Neural-network predictions for materials that may not exist (not calculations):

crystal & space group & case & method & surface energy [J/m2] \\
\hline
LiMg & Fd-3m & (110) face & ML-PBEsol & 0.69 \\